Estimates, from a fitted model

For each compound: ML-estimated volume per atom [Å³ per atom]; ML-estimated θ_D [K]; ML-estimated formation energy [eV/atom]
Cu3Sc4V6O24 13.0 441 -2.57
Cr3Fe3Ti3KO17 12.0 531 -2.44
Yb2BaO4 15.0 351 -3.55
NbCu2Ag3O6 13.1 274 -1.17
Gd2K2As2S9 25 219 -1.20
Ga2Ca5Sb6 29 243 -0.85
Cs3Bi7S12 30 164 -0.60
RbBC4O8 13.1 302 -1.61
AgIrAs2O8 13.0 306 -1.06
Au2In4Dy 22 206 -0.47
ordered MgVSi0.5Ge0.5O5 11.4 560 -2.69
Nd3TaCl3O6 15.7 345 -3.36
Zn12Al6Mg2Ba3Se26 24 243 -1.16
Cd2VPrO6 13.9 339 -2.39
CdIn2Se0.24S3.76 23 238 -0.78
Er7Ag2Te2 27 201 -0.71
Cr3Al5 14.3 474 -0.14
Mo3P4 15.2 550 -0.60
TaCu4FeO8 11.4 392 -1.52
AuAlCa 21 249 -0.67
RuLa 23 177 -0.23
Eu2HfS5 [Pnma] 21 267 -2.05
Ga4Al3TmO12 9.9 635 -2.93
K2EuGaGe4O12 15.0 370 -2.26